Approximate values from a learned model for possibly hypothetical materials (not calculations)

Q: What does ML-DFT-r2SCAN give for hexagonal tungsten bronze-type aluminium fluoride (T = 300 K)?
A: The Wigner coherence term as a percentage of total κL is 5.

Task: estimate the ML-r2SCAN+U result for MgTe2O5 (space group Pbcn, No. 60) (T = 300 K).
Answer: Wigner coherence term as a percentage of total κL 15